Machine-learning estimates, not calculations

Ca(111) (Fm-3m) grown on Ti2Se(010) (Pnnm); ML-predicted r²SCAN+rVV10; separation work 1.74 J/m^2
P63/mmc Zr(10-11) on P42/mnm MgF2(110); ML-predicted r²SCAN+rVV10 (remark: this method failed a lab check: work of separation); separation work 1.05 J/m^2